Machine-learning estimates, not calculations

Task: estimate the ML-HSE06 result for the +3 state of interstitial Fe in GaN in P63mc (wurtzite).
Answer: migration energy 1.63 eV

Task: estimate the surrogate HSE06 result for the Ag_C-Zn_Si complex in 4H-SiC (remark: shallow levels aren't counted).
Answer: location of ε(-1/-2) above the valence band edge 2.11 eV

Q: What does surrogate HSE06 give for interstitial Cr and B substituting for Si on neighbouring sites in α-quartz SiO2?
A: The binding energy of the 0 complex is 1.86 eV.

Task: estimate the ML-predicted HSE result for Mg on Al's site next to interstitial vanadium (V, which isn't a vacancy) in α-Al2O3 in R-3c.
Answer: E_bind (energy released on pairing) for Fermi level at the valence band maximum 0.72 eV

Q: What does estimated HSE06 give for lutetium replacing a hafnium atom paired with an extra, interstitial oxygen atom in monoclinic HfO2?
A: The binding energy (positive if they attract) (Lu_Hf(-1) + O_i(+2) → Lu_Hf–O_i(+1)) is 0.91 eV.

Task: estimate the estimated r2SCAN result for Si substituting Cd and migrating via a Cd vacancy carrying total charge 0 in CdTe in F-43m (zinc-blende).
Answer: hopping barrier for long-range diffusion 1.88 eV

Task: estimate the ML-estimated HSE06 result for the Se_As substitutional defect paired with Ge occupying one Al site at nearest-neighbour distance in zinc-blende AlAs (remark: shallow levels aren't counted).
Answer: energy of the +2/0 transition above the valence band top 1.66 eV

Task: estimate the ML-HSE06 result for the La_Y substitutional defect paired with N at a site normally held by O at nearest-neighbour distance in bixbyite Y2O3 (remark: shallow levels aren't counted).
Answer: location of ε(+2/0) above the valence band edge 1.82 eV

Task: estimate the estimated HSE06 result for the W_B-Y_B pair in bulk hexagonal BN.
Answer: binding energy (positive if they attract) (W_B(+1) + Y_B(0) → W_B–Y_B(+1)) 0.71 eV

Task: estimate the ML-estimated HSE06 result for a complex of Fe in place of one Ga atom and substitutional Sb on the Ga sublattice in InGaZnO4 in P2/m (an ordered alloy).
Answer: pair binding energy for a Fermi level at mid-gap 0.07 eV

Task: estimate the ML-predicted HSE06 result for the first-neighbour pair formed by La on the In sublattice and a single C atom replacing O in cubic In2O3 (remark: shallow levels aren't counted).
Answer: energy of the +4/+2 transition below the conduction band bottom 0.39 eV

Q: What does ML-estimated HSE06 give for iron on the silicon site paired with germanium on the silicon site in HfSiO4 in I41/amd (remark: shallow levels aren't counted)?
A: The transition level above valence band (-1/-2) is 4.71 eV.